Learned estimates of DFT results for known or invented materials (not first-principles results)

When GeSi2P3 (C2/m) is calculated with ML-r2SCAN+rVV10, the m_h* is 0.55 m0.
When the interface between crystalline W3VN4 and a-Al2O3 is calculated with ML-r²SCAN (remark: a learned potential made the glass; this method failed a lab check), the effective gate work function φ_m,eff is 5.13 eV.
We ran ML-r²SCAN on ZrLi2Pd2 (P-3m1) and found that its resistivity ρ at 300 K is 19.3 μΩ cm.
We ran ML-r2SCAN+rVV10 on B2AlSb3 (I-4m2) (calculated at 300 K) and found that its phonon thermal conductivity of the isotopically pure crystal is 87 W m⁻¹ K⁻¹.
We ran ML-r2SCAN with HSE06 band edges on Sn4As3 on top of AlGaN2 (000-1) (remark: this method failed a lab check) and found that its electron barrier height is 2.20 eV.
We ran ML-HSE06+SOC on In0.9375Ga0.0625As/Al0.0625Ga0.9375As0.125Sb0.875 on InP(001) (remark: this method failed a lab check) and found that its VBO (In0.9375Ga0.0625As − Al0.0625Ga0.9375As0.125Sb0.875) is -0.59 eV.
We ran ML-r2SCAN+rVV10 on Sn (100) on top of ZrO2 (001) (tetragonal zirconia type) (remark: this method failed a lab check) and found that its work of separation is 0.46 J/m².
We ran ML-r²SCAN on ScPt3 on top of InGaP2 (001) and found that its specific interfacial energy is 0.29 J/m².